{"compound": "Bi₂GaAlO₆", "space_group": "R3̄", "method": "ML-r2SCAN", "ε(0)": 63}
{"compound": "HoSI", "space_group": "Pmmn", "method": "ML-r2SCAN and r2SCAN+rVV10", "ε(0)": 9}
{"compound": "LiBaAlTe₃", "space_group": "Cmcm", "method": "ML-r2SCAN", "ε(0)": 15}
{"compound": "Ga₂₄ZrGe₅O₄₈", "space_group": "P2/m", "method": "ML-r2SCANh", "ε(0)": 11}
{"compound": "Ba₃SeS₂", "space_group": "P3̄m1", "method": "ML-r2SCAN and r2SCAN+rVV10", "ε(0)": 12}
{"compound": "Ba₈Sb₁₄WTcO₄₈", "space_group": "P312", "method": "ML-r2SCAN, with HSE06's ε∞", "ε(0)": 10}
{"compound": "La2NiMnO6", "space_group": "P21/c", "method": "ML-r2SCAN+U and HSE06", "ε(0)": 22}
{"compound": "PbNb2O6", "space_group": "Pbcn", "method": "ML-HSE06", "ε(0)": 38}
{"compound": "ytterbium(II) bromide", "space_group": "Pbca", "method": "ML-r2SCAN and r2SCAN+rVV10", "ε(0)": 8}
{"compound": "Nd₃UO₆Br₃", "space_group": "P6₃/m", "method": "ML-r2SCAN", "ε(0)": 19}
{"compound": "gallium arsenate", "space_group": "I4₁/amd", "method": "ML-r2SCANh", "ε(0)": 12}
{"compound": "BePtO₃", "space_group": "Cmcm", "method": "ML-PBE0", "ε(0)": 10}
{"compound": "ScSb2H3Se4S2", "space_group": "P1", "method": "ML-r2SCAN", "ε(0)": 22}
{"compound": "Al₂Hf₂O₇", "space_group": "P2₁/c", "method": "ML-r2SCAN", "ε(0)": 11}
{"compound": "MgMnTe₂", "space_group": "P4̄m2", "method": "ML-r2SCAN and r2SCAN+rVV10", "ε(0)": 8}
{"compound": "SmAuO₃", "space_group": "Pnma", "method": "ML-HSE06", "ε(0)": 13}